Predictions of a model fitted to DFT for known or invented materials:

Calculations on interstitial N in In3GaO6 in Ia-3 with an ML model of the study of a defect (r²SCAN, against HSE06's band edges) (remark: further charges may be stable) yield a defect formation energy E_f (E_F at midgap, most favorable chemical potentials) of 4.57 eV.
With ML-r²SCAN with HSE06 band edges, we obtain for Hf2Si on AlN(0001) (remark: this method failed a lab check) an electron injection barrier of 2.48 eV.
With ML-r²SCAN, we obtain for Sr2MoO5 in Pnma a bulk modulus K of 99 GPa.
Calculations on the TiAl(101)/LiYF4(101) interface with ML-r²SCAN+rVV10 with HSE06 band edges yield an electron injection barrier of 3.34 eV.
With ML-HSE06, we obtain for V4Sm4PN7O4 in Cm, #8 (remark: 4f levels left out) a predicted bandgap energy of 0.90 eV.
With ML-r²SCAN+rVV10, we obtain for Zn3TeSe2 in Cc, #9 an E_form of -0.71 eV/atom.
Calculations on a (110)-oriented surface of Mn5Re3Zr4 in Cm, #8 with ML-r²SCAN yield a work function Φ of 3.57 eV.
With ML-r²SCAN, we obtain for Ra2P2O2Se3 in R3m, #160 a valence-band hole effective mass of 0.85 m_e.
With ML-HSE06, we obtain for InRbH4 in I41/amd, #141 a predicted bandgap energy of 5.09 eV.
Calculations on P2Cl4 in P21/c with ML-r²SCAN (remark: without LO-TO splitting) yield a top zone-centre optical mode of 545 cm-1.
Calculations on Ir2Cu2BaO7 in Cmcm, #63 with ML-r²SCAN yield an average linear thermal expansion coefficient at 300 K of 7.8 ppm/K.
With ML-r²SCAN, we obtain for Ca3BaNa3 in P-6m2, #187 a shear modulus G of 5.3 GPa.
With ML-r²SCAN+rVV10, we obtain for a (20-1)-oriented surface of CdBaSb in C2/m, #12 a valence band maximum below the vacuum level of 2.85 eV.
Calculations on an amorphous SiO2/HfO2 gate stack with 75% Ta–25% Ca oxide dipole layer with ML-r²SCAN (remark: a learned potential made the glass; this method failed a lab check; the HfO2 is largely crystalline) yield a threshold-voltage change (ΔV_TH) of -0.316 V.
With ML-r²SCAN, we obtain for Cd3MgP2O9 in P1, #1 a κ_L (avg., isotopically pure, 300 K, r2SCAN-BTE) of 1.72 W m⁻¹ K⁻¹.
Calculations on ScSrBaSbO6 in P-1, #2 with ML-r²SCAN yield a total (electronic + ionic) dielectric constant of 21.0.
Calculations on La2RhAu3Sn4 in P-4m2 with ML-r²SCAN yield a ħω_p of 4.22 eV.
Calculations on Al/Ag site exchange in Ag2Al2Ba3 in Immm, #71 (charge: 0) with ML-r²SCAN yield a formation energy of a close antisite pair of 0.17 eV.
With ML-r²SCAN+U, we obtain for CdMg28CuO32 in P4/mmm, #123 an E_form of -2.84 eV/atom.
Calculations on a silver dopant on a zinc site in ZnCsCl3 in Pnma, #62 with ML-r²SCAN+rVV10 with HSE06 band edges (remark: further charges may be stable) yield a (0/-1) charge transition level above the VBM of 2.34 eV.
Calculations on the PbSnO3/La0.5Bi0.5Lu0.5Y0.5O3 heterojunction, coherently strained to (001)-oriented BaTiO3 with an ML model of a dielectric-dependent hybrid + spin-orbit coupling (remark: this method failed a lab check) yield a VBM of PbSnO3 relative to La0.5Bi0.5Lu0.5Y0.5O3 of -0.47 eV.
With ML-r²SCAN, we obtain for Ni at infinite dilution in Sn in Fd-3m, #227 a solution enthalpy referenced to the pure solute element of 1.28 eV.
Calculations on Ba3As2 in R-3c, #167 with ML-r²SCAN+rVV10 yield an electron effective mass of 0.272 m_e.
With ML-r²SCAN+rVV10 with HSE06 band edges, we obtain for the Zn(0001)/LiF(001) interface an electron injection barrier of 5.94 eV.